TiIr3 on AlGaAs2(001) | ML-r²SCAN with HSE06 band edges (remark: this method failed a lab check) | p-type Schottky barrier 0.84 eV
Ti4NO (I-4m2) | ML-r2SCAN | total density of states (TDOS) at EF 0.538 per eV per atom
Pd2Al (P4/ncc) | ML-r2SCAN | smallest intraband plasma frequency 4.83 eV
monoclinic NbTe2 (20-1) deposited on trigonal MgO2H2 (0001) | ML-r²SCAN+rVV10 with HSE06 band edges (remark: this method failed a lab check) | p-type Schottky barrier 1.20 eV